the Br2 La1 Nd1 Sn1(0001) surface (P-3m1) was studied in ML-r²SCAN+rVV10 (remark: 4f levels left out), where its ionization potential equals 4.45 eV.
Within ML-r²SCAN+rVV10, the ordered ZnTe0.8S0.2(210) surface (I-4) is found to have an ionization potential of 5.59 eV.